Surrogate-model predictions

ML-predicted HSE06 run on diamond cubic Si in Fd-3m, Al-on-Si substitution directly beside Zn on the Si sublattice finished: reaction energy gain for Al_Si(-1) + Zn_Si(+1) → Al_Si–Zn_Si(0) = 1.16 eV
surrogate r2SCAN run on θ-Al2O3, interstitial W atom in charge state +3 finished: migration energy = 1.64 eV
ML-HSE06 run on wurtzite GaN, Sn_Ga substitutional defect and Mo on the Ga sublattice on neighbouring sites (remark: shallow levels aren't counted) finished: position of the +4/+3 level above the VBM = 0.29 eV
estimated HSE06 run on 4H-SiC, complex of the Ti-on-C substitution and Se on the C sublattice at nearest-neighbour separation finished: binding energy (attraction positive) for Se_C(0) + Ti_C(-1) → Se_C–Ti_C(-1) = 0.49 eV
estimated HSE06 run on monoclinic HfO2, W occupying one Hf site and W occupying one Hf site side by side finished: binding energy (positive if they attract) (W_Hf(0) + W_Hf(0) → W_Hf–W_Hf(0)) = 0.17 eV
estimated HSE06 run on w-AlN, Ti_Al-H_i complex finished: reaction energy gain for Ti_Al(0) + H_i(-1) → Ti_Al–H_i(-1) = 0.64 eV
estimated HSE06 run on baddeleyite (ZrO2), interstitial Fe in the first coordination shell of the Al_Zr substitutional defect (remark: shallow levels aren't counted) finished: charge transition level (+1/0) below the conduction band minimum = 2.53 eV